Be6AuW [P-6m2] | ML-r²SCAN | mean sound velocity v_m 3.70 km s⁻¹